Estimates for ideal, clean interfaces

[ML-estimated r2SCAN+rVV10] Im-3m W(100) on I4/mcm Ni2B(101): work of interfacial separation = 5.7 J m-2
[ML-estimated r2SCAN+rVV10] Pnnm CuSe2(010) on Fd-3m Ca2Nb2O7(110) (remark: this method failed a lab check: work of separation): work of interfacial separation = 0.4 J m-2
[ML-estimated r2SCAN+rVV10] YB6(110) on Hf3AlN(001): work of interfacial separation = 4.2 J m-2
[ML-estimated r2SCAN+rVV10] Y2BiO2(001) on Nb2GaC(0001): work of interfacial separation = 3.1 J m-2
[ML-estimated r2SCAN+rVV10] Fd-3m LaMg2(111) on Pm-3m ZrRu(111): work of interfacial separation = 3.3 J m-2
[ML-estimated r2SCAN+rVV10] Sr2TiO4(001)/Ag(001) interface (remark: this method failed a lab check: a work of adhesion's change between two substrates): work of separation (WoS) = 0.7 J m-2
[ML-estimated r2SCAN+rVV10] Tm(10-10) on Ti3Al(10-10): work of interfacial separation = 3 J m-2
[ML-estimated r2SCAN+rVV10] I4/mcm W5Si3(100) on Fm-3m CdO(100) (remark: this method failed a lab check: work of separation): work of interfacial separation = 2.5 J m-2
[ML-estimated r2SCAN+rVV10] V3B2(100) on SrCN2(01-12) (remark: this method failed a lab check: work of separation): work of interfacial separation = 1.9 J m-2
[ML-estimated r2SCAN+rVV10] Co2FeAl(110) on PrOCl(001) (remark: this method failed a lab check: work of separation): work of interfacial separation = 0.5 J m-2
[ML-estimated r2SCAN+rVV10] Fm-3m ScSb(100) on P6222 TaGe2(10-10): work of interfacial separation = 1.6 J m-2
[ML-estimated r2SCAN+rVV10] MnS(100) on KI(110): work of interfacial separation = 0.3 J m-2
[ML-estimated r2SCAN+rVV10] Na(110) on MgAu(100): work of interfacial separation = 1.6 J m-2
[ML-estimated r2SCAN+rVV10] HoTl(111) on RuO2(100): work of interfacial separation = 4.8 J m-2
[ML-estimated r2SCAN+rVV10] Ir3Si4(100) on VB(010): work of interfacial separation = 4.8 J m-2
[ML-estimated r2SCAN+rVV10] P4/mmm TiAl(001) on P42/n Zr3Ge(100): work of interfacial separation = 3.8 J m-2
[ML-estimated r2SCAN+rVV10] MgAg(100) on NbSe2(0001): work of interfacial separation = 1.7 J m-2
[ML-estimated r2SCAN+rVV10] R-3m RbLuSe2(10-14) on Fm-3m NaI(110): work of interfacial separation = 0.3 J m-2
[ML-estimated r2SCAN+rVV10] Co2FeSi(111) on NaN3(11-20) (remark: this method failed a lab check: work of separation): work of interfacial separation = 0.6 J m-2
[ML-estimated r2SCAN+rVV10] Ir3Si4(100) on Co2MnGa(100): work of interfacial separation = 4.4 J m-2
[ML-estimated r2SCAN+rVV10] Ru(0001) on BaAu2O4(110) (remark: this method failed a lab check: work of separation): work of interfacial separation = 2.3 J m-2
[ML-estimated r2SCAN+rVV10] Pm-3m YbIn(100) on F-43m BeS(110) (remark: this method failed a lab check: work of separation): work of interfacial separation = 1 J m-2
[ML-estimated r2SCAN+rVV10] Pm-3m PrHg(110) on F-43m InSb(110) (remark: this method failed a lab check: work of separation): work of interfacial separation = 1.4 J m-2
[ML-estimated r2SCAN+rVV10] LaH2(111) on Ni3P(110): work of interfacial separation = 2.2 J m-2
[ML-estimated r2SCAN+rVV10] CdAs2(100) on InSe(0001) [P63/mmc]: work of interfacial separation = 0.4 J m-2
[ML-estimated r2SCAN+rVV10] Cr5B3(101) on CaCO3(10-14) (remark: this method failed a lab check: work of separation): work of interfacial separation = 1.2 J m-2
[ML-estimated r2SCAN+rVV10] F-43m NiMnSb(100) on F-43m ZnSe(100) (remark: this method failed a lab check: work of separation): work of interfacial separation = 1.7 J m-2
[ML-estimated r2SCAN+rVV10] Fd-3m Co3O4(100) on Pca21 CoAsS(010): work of interfacial separation = 2.2 J m-2
[ML-estimated r2SCAN+rVV10] P-421m BaSe3(100) on Fm-3m GeTe(111): work of interfacial separation = 0.6 J m-2
[ML-estimated r2SCAN+rVV10] Mo-ended MoB2(0001)/TiN(001) interface (remark: this method has passed no lab check, and failed one on pairs that react): work of separation (WoS) = 2.8 J m-2
[ML-estimated r2SCAN+rVV10] MnPS3(001) on MgO2H2(0001): work of interfacial separation = 0.3 J m-2
[ML-estimated r2SCAN+rVV10] Sc5Si3(10-10) on AgLaOS(102) (remark: this method failed a lab check: work of separation): work of interfacial separation = 2.2 J m-2